Estimates for ideal, clean interfaces

ML-predicted r2SCAN+rVV10 gives Fm-3m Pd(110) on I4/m Zr5Te4(100) a work per unit area to separate the interface into two free surfaces of 3.2 J/m². ML-predicted r2SCAN+rVV10 gives HfGeO4(001) with a Sr(111) overlayer (remark: this method failed a lab check: a work of adhesion's change between two substrates) a reversible work per unit area to separate the interface into two free surfaces of 2.3 J/m². ML-predicted r2SCAN+rVV10 gives P6222 NbGe2(10-10) on P63/mmc Tl(10-11) a work per unit area to separate the interface into two free surfaces of 1.4 J/m². ML-predicted r2SCAN+rVV10 predicts that CoSn(20-21)/HgIn(10-14) has a work per unit area to separate the interface into two free surfaces of 1.8 J/m². ML-predicted r2SCAN+rVV10 predicts that ScTe(10-10)/Co2MnSi(111) has a work per unit area to separate the interface into two free surfaces of 2.1 J/m². ML-predicted r2SCAN+rVV10 gives Cmcm LaRh(010) on Cmc21 Rb2Se3(110) (remark: this method failed a lab check: work of separation) a work per unit area to separate the interface into two free surfaces of 1.7 J/m². ML-predicted r2SCAN+rVV10 predicts that Er(0001)/RuAl(100) has a work per unit area to separate the interface into two free surfaces of 5 J/m². ML-predicted r2SCAN+rVV10 gives YRh2(100)/CrB(010) a work per unit area to separate the interface into two free surfaces of 3.7 J/m². ML-predicted r2SCAN+rVV10 predicts that AlGaN2(100) [wurtzite (11-20)]/cubic CdSe(110) has a work per unit area to separate the interface into two free surfaces of 0.7 J/m². ML-predicted r2SCAN+rVV10 predicts that Ag(100)/TiO(201) has a work per unit area to separate the interface into two free surfaces of 1.7 J/m². ML-predicted r2SCAN+rVV10 predicts that Mg(0001)/BiSe2(10-1) (remark: this method failed a lab check: work of separation) has a work per unit area to separate the interface into two free surfaces of 1.4 J/m². ML-predicted r2SCAN+rVV10 gives FePt(100)/CaCd2Sb2(0001) (remark: this method failed a lab check: work of separation) a work per unit area to separate the interface into two free surfaces of 2.1 J/m².